# Neural-network predictions for possibly hypothetical materials (not calculations)

With ML-r2SCAN+rVV10, we obtain for AlRb3Te3 (Ibam) (300 K) an isotopically pure lattice thermal conductivity of 0.49 W/(m K). Calculations on CaV4O9 (P4/n) (at 300 K) with ML-r2SCAN+U yield an isotopically pure lattice thermal conductivity of 8.1 W/(m K).